Machine-learning estimates, not calculations

A complex of Ag on the Si sublattice and P occupying one C site at nearest-neighbour separation in 4H-SiC was studied in ML-estimated HSE06 (remark: shallow levels aren't counted), where its +1/0 charge-state transition energy above the VBM equals 0.48 eV.
Within ML-HSE06, the nearest-neighbour configuration of interstitial Fe and an interstitial O atom in monoclinic HfO2 (P21/c) (remark: shallow levels aren't counted) is found to have a +1/0 thermodynamic level (from VBM) of 2.33 eV.